Task: estimate the ML-r²SCAN+rVV10 result for amorphous Al43B42Nb15 oxide (remark: a learned potential made the glass).
Answer: Young's modulus E 84 GPa

Q: What does ML-r²SCAN+rVV10 give for a-In0.55Zn0.44Ga0.01Ox (remark: a learned potential made the glass)?
A: The Young's modulus E is 103 GPa.

Q: What does ML-r²SCAN+rVV10 give for amorphous Si46Al32Cr22 oxynitride with 15% N (remark: a learned potential made the glass)?
A: The Young's modulus E is 106 GPa.

Task: estimate the ML-r²SCAN result for Cu0.46Zr0.19B0.19P0.16 metallic glass (remark: a learned potential made the glass; the modulus is about 15% above a fully relaxed glass's).
Answer: Young's modulus E 126 GPa

Q: What does ML-r²SCAN+rVV10 give for amorphous Al44Si34Sr22 oxide (remark: a learned potential made the glass)?
A: The Young's modulus E is 80 GPa.

Q: What does ML-r²SCAN+rVV10 give for amorphous silicon magnesium oxynitride (Mg/(Si+Mg) = 0.24, N/(N+O) = 0.1) (remark: a learned potential made the glass)?
A: The Young's modulus E is 90 GPa.

Task: estimate the ML-r²SCAN+rVV10 result for amorphous Al88Hf12 oxide (remark: a learned potential made the glass).
Answer: Young's modulus E 162 GPa

Q: What does ML-r²SCAN give for Cu0.35Zr0.3Mg0.2Ni0.15 metallic glass (remark: a learned potential made the glass; the modulus is about 15% above a fully relaxed glass's)?
A: The Young's modulus E is 77 GPa.

Q: What does ML-r²SCAN+rVV10 give for amorphous Y77Zr9Al8Hf6 oxide (remark: a learned potential made the glass)?
A: The Young's modulus E is 119 GPa.

Task: estimate the ML-r²SCAN+rVV10 result for amorphous silicon phosphorus oxynitride (P/(Si+P) = 0.07, N/(N+O) = 0.69) (remark: a learned potential made the glass).
Answer: Young's modulus E 203 GPa

Task: estimate the ML-r²SCAN+rVV10 result for Ti0.7Ge0.19As0.11 metallic glass (remark: a learned potential made the glass).
Answer: Young's modulus E 131 GPa

Task: estimate the ML-r²SCAN+rVV10 result for amorphous Si75Li17P8 oxide (remark: a learned potential made the glass).
Answer: Young's modulus E 63 GPa

Q: What does ML-r²SCAN+rVV10 give for amorphous Sn33In29Al23Cu15 oxide (remark: a learned potential made the glass)?
A: The Young's modulus E is 120 GPa.

Task: estimate the ML-r²SCAN+rVV10 result for a-Sn0.53Ga0.36Al0.11O1.77 (remark: a learned potential made the glass).
Answer: Young's modulus E 134 GPa

Q: What does ML-r²SCAN+rVV10 give for a-La0.45Y0.36Hf0.12Si0.07O1.6 (remark: a learned potential made the glass)?
A: The Young's modulus E is 95 GPa.

Q: What does ML-r²SCAN+rVV10 give for a-Si0.66Ge0.22Na0.12O1.82 (remark: a learned potential made the glass)?
A: The Young's modulus E is 59 GPa.